Surrogate-model predictions

## TaSb2(20-1) on a trigonal GeO2(01-11) substrate
ML-estimated r2SCAN+rVV10 results
remark: this method failed a lab check: work of separation
W_sep: 1.37 J/m2

## MoGe2(001) on a Xe(100) substrate
ML-estimated r2SCAN+rVV10 results
remark: this method failed a lab check: work of separation
W_sep: 0.23 J/m2

## LaCd(100) on a Pd7Se2(10-1) substrate
ML-estimated r2SCAN+rVV10 results
W_sep: 3.82 J/m2

## Y5Ge3(10-10) on a Ta2C(0001) substrate
ML-estimated r2SCAN+rVV10 results
W_sep: 3.7 J/m2

## CuBSe2(103) on a PbO(100) substrate
ML-estimated r2SCAN+rVV10 results
W_sep: 0.31 J/m2

## YAg(110) on a Sr2GeSe4(010) substrate
ML-estimated r2SCAN+rVV10 results
remark: this method failed a lab check: work of separation
W_sep: 1.54 J/m2

## CdP2(100) on a Gd3NbO7(010) substrate
ML-estimated r2SCAN+rVV10 results
W_sep: 0.58 J/m2

## SrTl(110) on a NiPS3(001) substrate
ML-estimated r2SCAN+rVV10 results
remark: this method failed a lab check: work of separation
W_sep: 0.79 J/m2